Machine-learning estimates, not calculations

monoclinic HfO2, Te-on-O substitution next to an interstitial vanadium atom by estimated HSE06 hybrid DFT -> binding energy (positive if they attract) (between neutral defects) 0.66 eV